A fitted model's guesses for materials that may not exist (not first-principles results).

According to ML-r2SCAN, tetragonal Pd2Ir2Zn2Ho3 (I4/mmm) has an interband ε2 (0.5 eV) of 58.
According to ML-r2SCAN, tetragonal CuPdSc (I4mm) has an interband ε2 (0.5 eV) of 30.0.